Values estimated by a neural network for real and hypothetical materials (not calculations).

ML-r2SCAN meta-GGA run on Ti5Si3 on CdTe(110) finished: specific interfacial energy = 0.94 J/m^2
ML-r2SCAN meta-GGA run on TiCr₂/GaN (101̄0) finished: specific interfacial energy = 0.68 J/m^2
ML-r2SCAN meta-GGA run on HfGa₃/GaN (0001) finished: specific interfacial energy = 0.67 J/m^2
ML-r2SCAN meta-GGA run on Pt3Pb on diamond(001) finished: specific interfacial energy = 3.88 J/m^2
ML-r2SCAN meta-GGA run on V₃Rh/c-BN (001) finished: specific interfacial energy = 3.47 J/m^2
ML-r2SCAN meta-GGA run on ZrPd₃/AlN (0001) finished: specific interfacial energy = 2.07 J/m^2
ML-r2SCAN meta-GGA run on VIr/GaAs (001) finished: specific interfacial energy = 1.23 J/m^2
ML-r2SCAN meta-GGA run on CoSn₂/4H-SiC (0001̄) finished: specific interfacial energy = 1.33 J/m^2